Estimates, from a fitted model

For each compound: ML-estimated bandgap [eV]; ML-estimated enthalpy of formation ΔH_f [eV/atom]
In2TeS4, 2.0 -0.51
Mg2GeSiP4, 2.1 -0.48
Y0.99Sc0.01N (yttrium scandium nitride), 1.8 -1.95
InSb5S7I3Br, 1.8 -0.38
Li3Al13As9P5, 2.0 -0.66
Ag2HgGeTe4, 0.39 -0.11
K8V6Zn3CrO25, 2.6 -2.31
NiCO0.04N1.96, 2.3 0.10